Estimates, from a fitted model

Columns: ML-estimated formation enthalpy [eV/atom]; ML-estimated thermal conductivity k [W m⁻¹ K⁻¹]; ML-estimated hardness [GPa]; ML-estimated volume per atom [Å³ per atom]; ML-estimated melting point [kelvins]
TaCu₃S₂ (C2/m) -0.54 3.98 2.3 15.42 1300
PrO₁.₉₂Cl₀.₀₈ -3.38 2.66 7.0 15.24 2200
Rb₂Mg₃Ga₆WS₁₆ -1.13 1.38 3.2 24.1 1200
lithium chlorate (P2₁3) -0.77 1.64 1.7 12.68 500
ClBr (Cmc21) -0.11 1.25 0.45 30.6 210
strontium silicofluoride (R3̄m) -3.82 3.12 2.6 11.87 920
Y0.96Pr0.04H1.9 (Fm-3m) -0.77 36.3 3.7 12.15 1600
K₃TaO₄ -2.51 1.65 2.0 18.56 1300